Neural-network predictions for materials that may not exist.

ML-DFT-HSE06 run on Cu2In2SeS3 (C2), Mg on Cu's site (remark: further charges may be stable) finished: (+/0) level relative to the valence band maximum = 1.06 eV
ML-r2SCAN with HSE06 band edges run on diamond(001)/MoAl5 interface (remark: this method failed a lab check) finished: φBn = 4.46 eV
ML-DFT-r2SCAN run on Co7CrGe4O16 (C2/c) finished: isotropic average of the lattice thermal conductivity tensor at 300 K without isotopic disorder (phonon Boltzmann equation, r2SCAN meta-GGA) = 16.0 W/mK
ML-HSE06 + spin-orbit coupling run on interface of Sn0.03125Ge0.96875 with Ge0.25Si0.75, coherently strained to (001)-oriented Si0.5Ge0.5 (remark: this method failed a lab check) finished: CBO (Si0.75Ge0.25 relative to Ge0.96875Sn0.03125) = -0.44 eV
ML-r2SCAN+rVV10 with HSE06 band edges run on Li(110) coating on WO3(001) finished: φBn = 0.03 eV
ML-DFT-HSE06 run on CeI6K2 (C2/m) finished: estimated VBM–CBM gap = 1.80 eV
ML-DFT-HSE06 run on YAgTe2 (P212121), (100) surface, from the bulk band edges finished: VBM depth below vacuum = 5.69 eV
ML-r2SCAN+rVV10 run on amorphous Ga–Ge–Te (19 at.% Ga, 28 at.% Ge and 53 at.% Te) (remark: a learned potential made the glass) finished: density = 5.38 g/cm³